{"formula": "tetragonal Ag₂FeGeTe₄", "sg": "I4̄2m, no. 121", "xc": "ML-r2SCAN+rVV10", "hole mass (along c) [m_e]": 1.1}
{"formula": "BiICl4", "sg": "C2", "xc": "ML-r2SCAN+rVV10", "hole mass (along c) [m_e]": 2.9}
{"formula": "monoclinic Sc₃Bi₄SbO₁₃", "sg": "Cm, no. 8", "xc": "ML-r2SCAN", "hole mass (along c) [m_e]": 4}
{"formula": "monoclinic BaSrZr₂O₆", "sg": "C2/m, no. 12", "xc": "ML-r2SCAN", "hole mass (along c) [m_e]": 1.8}